Surrogate-model predictions

compound; case; functional; remark; transition level above valence band (+1/0) [eV]
monoclinic HfO2; Lu substituting for Hf next to P at a site normally held by O; ML-estimated HSE06; shallow levels aren't counted; 2.66